Output of a DFT surrogate.

ML-r²SCAN+U and HSE06 predicts that BeTi2O3 (P-62m, No. 189) has an ε(0) of 15.
ML-r2SCAN meta-GGA gives KDy(CO3)2 (C2/c, No. 15) a rigidity modulus of 27 GPa.
an ML model of the study of adsorption in HSE06+D4 (starting from r²SCAN's structures) predicts that the Li7Mn20O40 (001) surface (P1, No. 1) has an adsorption energy of hydrogen from HSE06 with the D4 dispersion correction of -1.4 eV.
ML-HSE06 hybrid DFT gives CdGaON (Pna21, No. 33) a high-frequency dielectric constant of 5.0.
ML-r2SCAN meta-GGA predicts that Mg2Zn3Ga2 (C2/m) has an orientation-averaged linear expansion coefficient α(300 K) of 22 10⁻⁶/K.
ML-r2SCAN meta-GGA predicts that TiAl6Fe2Pt6Au8 (R3m, No. 160) has a ρ(300 K) of 32 uOhm cm.
ML-RPBE predicts that the (112) surface of CaPtY5 (P4/mmm) has a RPBE adsorption energy of O of -3.5 eV.
ML-r²SCAN+rVV10 predicts that monolayer MoSi2N4 on Td-WTe2 has a work per unit area to rigidly separate the interface of 0.3 J/m^2.